Estimates, from a fitted model

Columns: ML-estimated melting point [K]; ML-estimated characteristic Debye temperature [K]; ML-estimated bulk modulus B [GPa]
Si2N = 1643, 681, 94
AsOs₂ = 2043, 330, 273
lutetium scandate = 2445, 492, 178
YbSn₂ = 1186, 205, 53
K₄CeGe₂Se₈ = 1068, 180, 21.6
Ag₈Al = 1160, 222, 104
CuIn₂S₃I = 1111, 204, 37.2
DyFe2Br9 = 657, 134, 13.7
CClP = 324, 158, 7.4
Te₂Yb₃O₂ = 1743, 197, 69
NdSbO₃ = 1506, 302, 80
CeGaCu = 1160, 242, 68
Sc₅Ni₃ = 1263, 307, 86
GeMo2 = 2094, 464, 236
indium(III) chloride = 681, 166, 13.4
Ag₂ZnSiSe₄ (No. 31) = 1128, 205, 55
SeBi₂Ir₃O = 1366, 190, 135
LaMn = 1139, 186, 39.9
Zr0.94Y0.06O1.9174 = 2526, 560, 185
Nd3ClO4 = 2192, 333, 94
PdPb₂F₆ (No. 14) = 958, 210, 57
CoAg₃F₅ = 895, 219, 72
sodium tetrabromogallate = 521, 135, 11.8
Mg2Hg5 = 588, 137, 48.4